Please note that all values here are machine-learned estimates of the indicated method's results, not actual calculations or measurements. Some random noise has been added.

For the nearest-neighbour pair of the B-on-Ti substitution and Te at a site normally held by O in anatase TiO2, ML-HSE06 gives the binding energy (cost of moving the two defects far apart, all species neutral) as 2.7 eV.
Checked the ML-HSE06 pair stabilization energy (energy saved by combining two neutral defects into a neutral complex) for the nearest-neighbour configuration of Br occupying one N site and interstitial Co in cubic BN and got about 0.9 eV.
The short answer is that the ML-HSE06 defect-pair binding energy (all species neutral, positive for attraction) for a pair of adjacent defects in ZrSiO4 (I41/amd) comprising Ca at a site normally held by Zr and an extra H atom between lattice sites is 6.2 eV.
ML-HSE06 predicts the neutral-pair binding energy (positive when the pair is more stable than its separate neutral parts) for the nearest-neighbour configuration of the O vacancy and Mg on the Sc sublattice in Sc2O3 (Ia-3) to be 3.6 eV.
Within ML-HSE06, the association energy (energy released on pairing, with all species neutral) for zircon, ZrSiO4 with interstitial Na sitting right next to the P-on-Zr substitution comes to 3.2 eV.
Property: neutral-pair binding energy (positive when the pair is more stable than its separate neutral parts); system: substitutional Y on the Ge site as a nearest neighbour of the Pd interstitial in rutile GeO2; ML-HSE06 value: 3.79 eV.
Note on Cu2O (Pn-3m) with the C interstitial sitting right next to P occupying one Cu site: binding energy (separated minus paired, all defects neutral) with ML-HSE06 is 1.3 eV.
The ML-HSE06 value of the pairwise binding energy for the first-neighbour pair formed by substitutional S on the O site and interstitial B in Si2N2O (Cmc21) (remark: all defects neutral) is about 0.2 eV.
Within ML-HSE06, the neutral-pair binding energy for a complex of Sb at a site normally held by Te and interstitial Pt at nearest-neighbour separation in ZnTe (F-43m) comes to 1.74 eV.
ML-HSE06 | a pair of adjacent defects in monolayer WS2 comprising a single Nb atom replacing W and one Ru atom adsorbed on the sheet | binding energy (neutral pair relative to its separate neutral parts, positive if bound) | about 1.7 eV
With ML-HSE06, the binding energy (energy released when two neutral defects form a neutral pair) for one Sr atom in place of a host Al atom and an interstitial C atom on neighbouring sites in AlAs (F-43m) is about 1.42 eV.
If you need the complex binding energy (sum of the two neutral formation energies minus that of the neutral pair) for the 1NN complex of In on the Ti sublattice with the Zr-on-Ti substitution in rutile TiO2, ML-HSE06 gives about 0.53 eV.
Estimated pair binding energy for a pair of adjacent defects in monolayer WSe2 comprising an extra Ta atom on the monolayer and the O adatom (remark: all defects neutral) (ML-HSE06): 2.8 eV.
As for substitutional As on the Ce site and P at a site normally held by O side by side in fluorite CeO2, the association energy (energy released on pairing, with all species neutral) with ML-HSE06 comes out at 6.4 eV.
This section concerns Ag at a site normally held by Ga with one Zn atom in place of a host Ga atom as its nearest neighbour in GaP (F-43m), whose neutral binding energy (referenced to the two isolated neutral defects, positive if pairing is favoured) in ML-HSE06 is 0.43 eV.
As for Bi substituting for O in the first coordination shell of one Nb atom in an interstitial position in SnO (P4/nmm), the neutral-pair binding energy with ML-HSE06 comes out at 0.30 eV.
Result for the La-on-B substitution with Si substituting for N as its nearest neighbour in BN (F-43m), ML-HSE06 level, pair stabilization energy (energy saved by combining two neutral defects into a neutral complex): 1.8 eV.
